Estimates for ideal, clean interfaces

With surrogate r2SCAN+rVV10, we obtain for PtSi (101) deposited on Nb₂GaC (0001) a work of separation of 4.4 J/m².
Calculations on AgTcO₄ (112) deposited on Ca₃BiN (110) with surrogate r2SCAN+rVV10 yield a work of separation of 1.16 J/m².
With surrogate r2SCAN+rVV10, we obtain for Pm-3m VRh3(111) on Fm-3m PtSn2(110) a work of separation of 2.93 J/m².
Calculations on Cmcm SrSn(001) on P63/mmc Co(10-11) with surrogate r2SCAN+rVV10 yield a work of separation of 1.9 J/m².
Calculations on P21/c Pb2O3(100) on P21/c LaTaO4(100) with surrogate r2SCAN+rVV10 yield a work of separation of 1.53 J/m².
With surrogate r2SCAN+rVV10, we obtain for Nb₃Au (100) deposited on ZrSi₂ (021) a work of separation of 3.49 J/m².
Calculations on I41md NbAs(101) on Fm-3m Rb2Te(111) with surrogate r2SCAN+rVV10 (remark: this method failed a lab check: work of separation) yield a work of separation of 0.28 J/m².
With surrogate r2SCAN+rVV10, we obtain for Cmcm BaPd(111) on P4/mbm YB4(110) a work of separation of 2.94 J/m².